{"compound": "amorphous In59Si21Zn20 oxide", "method": "ML-r²SCAN+rVV10", "remark": "a learned potential made the glass", "average number of nearest neighbors per cation": 5.01}
{"compound": "amorphous Al0.67Ti0.28W0.05O1.72", "method": "ML-r²SCAN+rVV10", "remark": "a learned potential made the glass", "average number of nearest neighbors per cation": 4.96}
{"compound": "amorphous Zr51Mg49 oxide", "method": "ML-r²SCAN+rVV10", "remark": "a learned potential made the glass", "average number of nearest neighbors per cation": 5.67}
{"compound": "amorphous aluminum yttrium silicon oxynitride (Al0.49Y0.27Si0.24O1.26N0.24)", "method": "ML-r²SCAN+rVV10", "remark": "a learned potential made the glass", "average number of nearest neighbors per cation": 4.81}